Machine-learning estimates for known or invented materials.

Compound, Space group, System, Functional, Remark, Result
amorphous Al71H29 at 1.923 g/cm³, -, -, ML-DFT-r2SCAN, a learned potential made the glass, static dielectric constant ε_0 13
RhPd2Ag3B4, Amm2, (001) surface, an ML model of the study of adsorption in HSE06 (starting from r2SCAN's structures), -, CH3 adsorption energy (HSE06) 0.8 eV